{"formula": "Bi₂Ga₂Al₃", "sg": "Immm", "case": "(001) surface", "xc": "ML-DFT (PBEsol)", "workfunction [eV]": 4.19}
{"formula": "Y6Ti2N", "sg": "C2/m", "xc": "ML-r2SCAN+rVV10", "estimated Eg [eV]": 0.00}